Surrogate-model predictions for known or invented materials (not calculations).

crystal  symmetry  method  daylight transmittance of a 10 nm film [%]
MoCo3Ni3 intermetallic  Imm2, No. 44  ML-DFT-r2SCAN  11.2